Mg$_2$Mn (Pnma) by ML-r2SCAN → imaginary dielectric function ε$_2$(633 nm) 20.5
Zr6RhGa5 (Immm) by ML-r2SCAN → imaginary dielectric function ε$_2$(633 nm) 23.0
BaRh2Ga2 (Fddd) by ML-r2SCAN → imaginary dielectric function ε$_2$(633 nm) 17.2
ZnNi2 (P63/mmc) by ML-r2SCAN → imaginary dielectric function ε$_2$(633 nm) 17.3